Estimates, from a fitted model

For each compound: ML-estimated hardness [GPa]; ML-estimated highest zone-centre phonon frequency [cm⁻¹]; ML-estimated incompressibility [GPa]; ML-estimated Debye characteristic temperature [K]; ML-estimated heat conductivity [W/(m K)]
Y-Sn-Pt compound Y$_{6}$SnPt$_{2}$ is 3.48, 175, 70, 215, 2.6
Hf-Be compound HfBe$_{5}$ is 11.0, 780, 130, 628, 38
MnSNiCr is 3.48, 351, 110, 324, 3.4
As$_{0.6}$P$_{1.4}$S$_{3}$ is 0.71, 589, 13, 198, 2.1
Ho$_{2}$Cd$_{3}$S$_{6}$ (holmium cadmium sulfide) is 2.16, 324, 62, 229, 2.2
BaHfSb$_{2}$ (barium hafnium antimonide) is 3.15, 171, 52, 200, 2.9
Pt$_{0.891}$Ni$_{0.099}$Pd$_{0.08}$Se$_{2}$ (platinum nickel palladium selenide) is 1.66, 241, 57, 213, 2.8
B13Rh2 is 26.3, 1052, 220, 839, 28
Be8Co5 is 9.0, 674, 170, 710, 42
ZnSiMo is 7.7, 416, 170, 461, 12
ZrTaHfCrC$_{4}$ is 24.8, 722, 260, 608, 15
Si$_{2}$Ni$_{5}$P is 6.9, 464, 190, 412, 19
Sc2BPd2Ni4 is 8.1, 529, 170, 368, 20
Y6SO12 is 8.0, 921, 150, 492, 3.5
Mo0.07Zr0.93B2 is 21.6, 804, 240, 896, 78
C$_{4}$Ni is 21.7, 1440, 200, 769, 49
YCo$_{0.2}$Br$_{0.8}$Ge$_{3}$ is 3.91, 277, 63, 272, 6.0
EuTi$_{2}$S$_{4}$ (europium titanium sulfide) is 3.78, 376, 69, 340, 1.6
Al$_{9.6}$Ir$_{17.1}$Cu$_{12.9}$Fe$_{20.4}$Ni$_{40}$ is 3.23, 324, 190, 360, 29
K$_{9}$SbTe$_{6}$ is 0.69, 181, 15, 145, 0.65
Mn$_{5}$GeB$_{2}$ is 10.5, 585, 160, 537, 10
N$_{0.9}$O$_{0.1}$H$_{1.88}$ is 0.75, 3400, 12, 335, 2.5
Cr$_{2}$GaB$_{2}$ (chromium gallium boride) (Cmmm) is 10.1, 824, 190, 690, 17
Bi-Cu compound Bi$_{2}$Cu is 1.87, 151, 53, 151, 20